Predictions of a model fitted to DFT for real and hypothetical materials (not simulated directly)

ML-DFT-r2SCAN run on tetragonal Li2ZnSiSe4 in No. 82, temperature: 300 K finished: lattice thermal diffusivity = 4.3 mm²/s
ML-r2SCAN+rVV10 run on Rb3Bi3US8 in R-3m finished: hole density of states mass = 12.0 m_e